Wherever a method is named below, the value is a machine-learned estimate of what it would give, not a calculation or measurement. Some random noise has been added.

System: one Ge atom in place of a host Ti atom directly beside a vacancy on the Sr sublattice in tetragonal SrTiO3; functional: ML-predicted HSE06; neutral binding energy (referenced to the two isolated neutral defects, positive if pairing is favoured): about 0.1 eV.
For reference, the ML-predicted HSE06 pair binding energy (neutral charge states, negative if unbound) for the Ta_i defect and a single H atom replacing Se in adjacent positions in the ZnSe (F-43m) lattice is about 2.2 eV.
When one Au atom in place of a host In atom with Sb substituting for Ga as its nearest neighbour in In0.5Ga0.5As, with In and Ga in alternate (001) planes (the real alloy is mostly random) (remark: all defects neutral) is treated with ML-predicted HSE06, the defect-defect binding energy is about 1.4 eV.
Method: ML-predicted HSE06; property: defect-pair binding energy (all species neutral, positive for attraction); structure: a complex of an adsorbed Cu atom and substitutional Si on the W site at nearest-neighbour separation in monolayer WSe2; value: 2.9 eV.
Within ML-predicted HSE06, the neutral complex binding energy for an extra N atom between lattice sites adjacent to Co at an interstitial site in Sc2O3 (Ia-3) comes to about 4.5 eV.
With the ML-predicted HSE06 functional, the pair binding energy (energy of the isolated neutral defects minus that of the neutral pair) for a defect pair in GaN (P63mc) with substitutional Ba on the Ga site next to an extra Nb atom between lattice sites works out to about 3.89 eV.
The ML-predicted HSE06 functional places the defect-pair binding energy (all species neutral, positive for attraction) for a pair of adjacent defects in WSe2 (P63/mmc) comprising an extra Pd atom between lattice sites and interstitial Mo at 1.4 eV.
[ML-predicted HSE06] The binding energy (neutral pair relative to its separate neutral parts, positive if bound) for the Sc interstitial taken up by a single N vacancy in wurtzite GaN is 1.6 eV.
Going by ML-predicted HSE06, the pair stabilization energy (energy saved by combining two neutral defects into a neutral complex) for O at a site normally held by S and the Zn_W substitutional defect on neighbouring sites in monolayer WS2 should be 0.77 eV.
Using ML-predicted HSE06, we find that the binding energy (neutral pair relative to its separate neutral parts, positive if bound) for the first-neighbour pair formed by interstitial Hf and C occupying one Sb site in zinc-blende GaSb is 0.76 eV.
Next is Ca substituting for Ti paired with an extra vanadium atom between lattice sites at nearest-neighbour distance in tetragonal SrTiO3, where ML-predicted HSE06 puts the defect binding energy (pair and separate parts all uncharged, positive means bound) at 4.59 eV.
Here the association energy (energy released on pairing, with all species neutral) for a complex of Ta occupying one Y site and the V_O defect at nearest-neighbour separation in Y2O3 (Ia-3) is given by ML-predicted HSE06 as about 0.0 eV.
We report the ML-predicted HSE06 defect-defect binding energy for fluorite CaF2 containing Co at a site normally held by Ca and the W-on-Ca substitution as nearest neighbours (remark: all defects neutral) as 0.83 eV.
